Estimated by a model fitted to DFT

ML-r²SCAN+rVV10 predicts that cubic Pd₁₃Te₃(111) grown on hexagonal YCu₅(0001) has an interfacial work of separation of 3.71 J/m2. ML-r²SCAN+rVV10 gives Pm-3m TiRe(110) on C2/c Ta6S(10-1) an interfacial work of separation of 4.57 J/m2. ML-r²SCAN+rVV10 predicts that P4/mbm Mo3B2(110) on P2/c InNbO4(110) (remark: this method failed a lab check: work of separation) has an interfacial work of separation of 2.39 J/m2. ML-r²SCAN+rVV10 predicts that rhombohedral CuRhO₂(101̄4) grown on cubic antiperovskite Ca₃PN(110) has an interfacial work of separation of 2.05 J/m2.